- rhombohedral HgBe<sub>4</sub>Se<sub>5</sub> (space group R3m, #160), (11-20) slab, from the bulk band edges: ML-r2SCAN+rVV10 ionization potential 5.3 eV
- Sb2O3 (space group C2/m), (010) surface, from the bulk band edges: ML-r2SCAN+rVV10 ionization potential 5.5 eV
- trigonal Mn<sub>2</sub>AuS<sub>3</sub> (space group P31m, #157), (10-11) slab, from the bulk band edges: ML-HSE06 hybrid DFT ionization potential 6.3 eV
- Ga2O2(SeO3) (space group Pbcm), (010) surface, from the bulk band edges: ML-r2SCAN meta-GGA ionization potential 7.4 eV